A fitted model's guesses for materials that may not exist (not first-principles results):

compound, symmetry, functional, result
monoclinic Ba2P7I, No. 11, ML-r²SCAN+rVV10, hole mass 1.22 m₀
tetragonal PtTi4O10, No. 88, ML-r2SCAN, "average lattice thermal conductivity κ_L at room temperature without isotope scattering (Boltzmann transport equation, r2SCAN) 3.5 W/mK"